Compound  Symmetry  Functional  Mean interband ε2 from 800 to 2500 nm
Pd₂ZrZn₆  P3̄m1  ML-r²SCAN  45
Hf₆Al₆Sn₄Ge₅  Cmcm  ML-r²SCAN  47
MgSInSn  Cm  ML-r²SCAN  16
LaSr₂Pd₉  P4/mmm  ML-r²SCAN  11
CsTh2Cl8  P2/m  ML-r2SCAN+rVV10  0
Mg₂CaOsO₆  Fm3̄m  ML-r²SCAN  1
Ba₄La₁₂Si₁₂PtAu₃  Pc  ML-r²SCAN  23
Ta2V5SiF2  P31m  ML-r²SCAN  38
La2YSnIr3Pb2  F-43m  ML-r²SCAN  29
Ti₂IrSi₂  P4/mbm  ML-r²SCAN  21
ScRuAuGa  F4̄3m  ML-r²SCAN  25
ScCuCr4  F-43m  ML-r²SCAN  41
ScMn₂V₈Co₁₀Ag  P4/mmm  ML-r²SCAN  36
CaLa₂MgCo  P4/mmm  ML-r²SCAN  36
ScTi₅Ni₁₂W₆  P4mm  ML-r²SCAN  45
Ba₂SrIn₅Cu  P6̄2m  ML-r²SCAN  34
Hf₂Ti₂Al  C2/c  ML-r²SCAN  47
Si₆Ir₂In  Immm  ML-r²SCAN  27
Li2SrCu2Sb2  R-3m  ML-r²SCAN  0
Ba₂Pd₃NbGa₄  P4̄m2  ML-r²SCAN  39
Ca₂InBi₉Pt₁₂  P6̄m2  ML-r²SCAN  47
YMg₅Ru₆  Cmmm  ML-r²SCAN  38
LaMg6Ta  P-6m2  ML-r²SCAN  47
NiPdGeF  P4/nmm  ML-r²SCAN  18